Task: estimate the ML-r2SCAN+rVV10 with HSE06 band edges result for LaPd3 (111) on top of ZnGeO3 (0001) (remark: this method failed a lab check).
Answer: n-type Schottky barrier 0.45 eV

Q: What does ML-r2SCAN+rVV10 give for hexagonal C (0001) on SnSe (100) (Pnma) (remark: this method failed a lab check)?
A: The work of separation is 0.33 J/m2.